Estimated by a model fitted to DFT

[ML-estimated HSE06] wurtzite AlN (P63mc), complex of substitutional Li on the Al site and Ag at a site normally held by Al at nearest-neighbour separation: defect-pair binding energy for Ag_Al(-1) + Li_Al(-2) → Ag_Al–Li_Al(-3) = -0.54 eV
[surrogate HSE06] wurtzite BeO (P63mc), Sb on Be's site next to Sr on Be's site: complex binding energy for total charge -3 = 0.85 eV
[ML-HSE06] diamond, complex of the Fe interstitial and the W_C substitutional defect at nearest-neighbour separation: Fermi-level-dependent binding energy at the conduction band's bottom = 2.88 eV
[ML-HSE06] HfZrO4 (Pc), Ca_Zr-La_Hf pair, an ordered alloy (remark: shallow levels aren't counted): E(+2/+1) − E_VBM = 0.34 eV
[ML-predicted HSE06 hybrid DFT] InP, vanadium interstitial defect complexed with Sc at the In position: binding energy of the complex ((Sc_In–vanadium_i)^{2+} formed from Sc_In^{0} + vanadium_i^{2+}, positive if bound) = 0.22 eV
[estimated HSE06] 4H-SiC (P63mc), complex of the Te_C substitutional defect and substitutional O on the C site at nearest-neighbour separation: complex binding energy for total charge +2 = 1.46 eV
[surrogate HSE06] β-Ga2O3, yttrium substituting for gallium next to a manganese atom at an interstitial site (remark: shallow levels aren't counted): E(+1/0) − E_VBM = 3.53 eV
[estimated HSE06] monoclinic HfO2, Fe_Hf-V_Hf complex: neutral complex dissociation energy = 0.49 eV
[ML-predicted HSE06] bixbyite In2O3, S_O-V_O complex: energy gain upon S_O(+6) + v_O(+2) → S_O–v_O(+8) = -2.74 eV
[surrogate HSE06] wurtzite GaN, 1NN complex of Sn on the Ga sublattice with Fe at an interstitial site (remark: shallow levels aren't counted): transition level above valence band (+3/+2) = 0.33 eV
[ML-HSE06] zinc-blende ZnS, complex of one As atom in place of a host S atom and Al occupying one Zn site at nearest-neighbour separation: binding energy of the +1 complex = 0.21 eV
[ML-estimated HSE06] InGaZnO4 (P2/m), N_O-P_In pair, an ordered alloy: binding energy (positive if they attract) (N_O(0) + P_In(+2) → N_O–P_In(+2)) = 0.27 eV
[ML-predicted r2SCAN] CaF2, 0 state of vacancy-assisted S on F sites (with V_F), fluorite-type: hopping barrier for long-range diffusion = 1.76 eV
[ML-estimated HSE06] monoclinic ZrO2, mobile interstitial Na, q = +1: migration barrier = 2.3 eV
[ML-r2SCAN] CdTe, P_int carrying total charge -1, zinc-blende: hopping barrier for long-range diffusion = 0.72 eV
[ML-predicted HSE06] zircon, ZrSiO4, Li_Si substitution paired with N in place of one O atom (remark: shallow levels aren't counted): transition level above valence band (+2/+1) = 1.97 eV